Machine-learning estimates, not calculations

surrogate r2SCAN+rVV10 gives CuAu3(100) on HfTe3(001) a work of separation of 1.2 J/m^2.
surrogate r2SCAN+rVV10 predicts that Ba3Nb2O8(0001) on AlN(0001)A has a work of separation of 2.5 J/m^2.
surrogate r2SCAN+rVV10 predicts that PtCoO2(11-20) on AuSn4(010) has a work of separation of 1.7 J/m^2.
surrogate r2SCAN+rVV10 gives Ba3P2O8(0001) on PbBr2(001) a work of separation of 0.3 J/m^2.